Estimates, from a fitted model

# ML-estimated highest zone-centre phonon frequency [cm^-1]
Zn2Sn 158
Ga2NiO6 (space group P4_2/mnm) 760
Sr3CaNb2O9 825
Mn30Co3H48P4N2 (space group C2/m) 1614
KGaTe2 227
Ba5P4H10O20 2676
CuFeO10Ti4 806
CeInO3 583